# Predictions of a model fitted to DFT (not simulated directly)

compound  symmetry  system  functional  remark  result
In$_2$ZnSiAs$_4$  I$\bar{4}$2m, tetragonal  Si antisite on the In site, growth conditions most conducive to defect formation  ML-r²SCAN with HSE06 band edges  further charges may be stable  energy of defect formation with the Fermi level at the gap centre 0.26 eV
CaSr$_2$BN$_3$  P4/mmm, tetragonal  H interstitial, growth conditions most conducive to defect formation  ML-r²SCAN with HSE06 band edges  further charges may be stable  energy of defect formation with the Fermi level at the gap centre 0.12 eV
Bi$_3$SbO$_7$  P$\bar{1}$, triclinic  Sn-on-Bi substitution, growth conditions most conducive to defect formation  ML-r²SCAN with HSE06 band edges  further charges may be stable  energy of defect formation with the Fermi level at the gap centre 1.35 eV
HgMg$_2$S$_3$  Cc, monoclinic  S vacancy, growth conditions most conducive to defect formation  ML-r²SCAN+rVV10 with HSE06 band edges  further charges may be stable  energy of defect formation with the Fermi level at the gap centre 2.03 eV
Ge$_3$O$_3$N$_2$  Cm, monoclinic  N antisite on the O site, growth conditions most conducive to defect formation  ML-r²SCAN with HSE06 band edges  further charges may be stable  energy of defect formation with the Fermi level at the gap centre 1.84 eV
SrMgP3O2N5  P21/c  Pd on Mg's site, in the growth that favours it most  ML-r²SCAN with HSE06 band edges  further charges may be stable  energy of defect formation with the Fermi level at the gap centre 2.48 eV
Y$_2$OS$_2$  P2$_1$/c, monoclinic  N-on-S substitution, growth conditions most conducive to defect formation  ML-r²SCAN with HSE06 band edges  further charges may be stable  energy of defect formation with the Fermi level at the gap centre 1.87 eV
MgAg$_2$SiTe$_4$  I$\bar{4}$, tetragonal  H interstitial  an ML model of the study of a defect (r²SCAN, against HSE06's band edges)  further charges may be stable  energy of formation of the defect with the Fermi energy at the gap centre, in the growth limit that favours it 1.62 eV
KFe$_4$HC$_{13}$O$_{13}$  Cc, monoclinic  K antisite on the H site, growth conditions most conducive to defect formation  ML-r²SCAN with HSE06 band edges  further charges may be stable  energy of defect formation with the Fermi level at the gap centre 1.31 eV
Al$_3$GaSb$_2$As$_2$  P$\bar{4}$m2, tetragonal  Sb vacancy, growth conditions most conducive to defect formation  ML-r²SCAN with HSE06 band edges  further charges may be stable  energy of defect formation with the Fermi level at the gap centre 2.84 eV
CuGaTe$_2$ (copper gallium telluride)  I$\bar{4}$2d, tetragonal  Pd interstitial, growth conditions most conducive to defect formation  ML-r²SCAN+rVV10 with HSE06 band edges  further charges may be stable  energy of defect formation with the Fermi level at the gap centre 1.30 eV
TiMg$_3$BaN$_4$  Cm, monoclinic  Nb-on-Ti substitution, growth conditions most conducive to defect formation  ML-r²SCAN with HSE06 band edges  further charges may be stable  energy of defect formation with the Fermi level at the gap centre 0.17 eV
InN (indium nitride)  P6$_3$mc, hexagonal  S-on-N substitution, growth conditions most conducive to defect formation  ML-r²SCAN with HSE06 band edges  further charges may be stable  energy of defect formation with the Fermi level at the gap centre -0.30 eV
V$_2$O$_5$ (vanadium pentoxide)  C2/m, monoclinic  Mo-on-vanadium substitution  an ML model of the study of a defect (r²SCAN+rVV10, against HSE06's band edges)  further charges may be stable  energy of formation of the defect with the Fermi energy at the gap centre, in the growth limit that favours it -0.89 eV
MgTiIrAl  F-43m  Cd on Al's site, in the growth that favours it most  ML-r²SCAN with HSE06 band edges  further charges may be stable  energy of defect formation with the Fermi level at the gap centre 0.18 eV
Zn$_4$SeTe$_3$  Pa$\bar{3}$, cubic  Sb-on-Te substitution, growth conditions most conducive to defect formation  ML-r²SCAN with HSE06 band edges  further charges may be stable  energy of defect formation with the Fermi level at the gap centre 0.33 eV
Ag2CdGeTe2Se2  C2  As on Se's site, in the growth that favours it most  ML-r²SCAN+rVV10 with HSE06 band edges  further charges may be stable  energy of defect formation with the Fermi level at the gap centre 0.82 eV
Be2Si2As3P  C2  As vacancy, in the growth that favours it most  ML-r²SCAN with HSE06 band edges  further charges may be stable  energy of defect formation with the Fermi level at the gap centre 2.69 eV
ZnF$_2$ (zinc fluoride)  P4$_2$/mnm, tetragonal  H interstitial, growth conditions most conducive to defect formation  ML-r²SCAN with HSE06 band edges  further charges may be stable  energy of defect formation with the Fermi level at the gap centre 0.62 eV
In$_4$Bi$_2$O$_9$  Pbam, orthorhombic  Zn interstitial  an ML model of the study of a defect (r²SCAN, against HSE06's band edges)  further charges may be stable  energy of formation of the defect with the Fermi energy at the gap centre, in the growth limit that favours it 1.15 eV
SrTiO$_3$ (strontium titanate)  Pm$\bar{3}$m, cubic  H interstitial  an ML model of the study of a defect (r²SCAN, against HSE06's band edges)  further charges may be stable  energy of formation of the defect with the Fermi energy at the gap centre, in the growth limit that favours it 0.45 eV
LuNbO$_4$ (lutetium niobate)  C2/c, monoclinic  Ni-on-Lu substitution  an ML model of the study of a defect (r²SCAN, against HSE06's band edges)  further charges may be stable  energy of formation of the defect with the Fermi energy at the gap centre, in the growth limit that favours it 0.98 eV
AgSrP  P6$_3$/mmc, hexagonal  La-on-Sr substitution, growth conditions most conducive to defect formation  ML-r²SCAN with HSE06 band edges  further charges may be stable  energy of defect formation with the Fermi level at the gap centre 0.83 eV
ScBi$_3$O$_6$  R$\bar{3}$, rhombohedral  Pd-on-Bi substitution  an ML model of the study of a defect (r²SCAN, against HSE06's band edges)  further charges may be stable  energy of formation of the defect with the Fermi energy at the gap centre, in the growth limit that favours it 0.91 eV